Surrogate-model predictions

surrogate r2SCAN+rVV10 run on orthorhombic Na₂PtO₂(010) with a hexagonal yttrium diboride (101̄1) overlayer (remark: this method failed a lab check: work of separation) finished: work of separation W_sep = 1.45 J m-2
surrogate r2SCAN+rVV10 run on P4mm BaTiO3(110) on I4/mmm Ba2SnO4(001) finished: work of separation W_sep = 0.66 J m-2
surrogate r2SCAN+rVV10 run on P-421c Pd4Se(100) on Pm-3n Nb3Pt(110) finished: work of separation W_sep = 4.89 J m-2
surrogate r2SCAN+rVV10 run on cubic hafnium nitride (100) with a hexagonal niobium diselenide (0001) overlayer finished: work of separation W_sep = 1.9 J m-2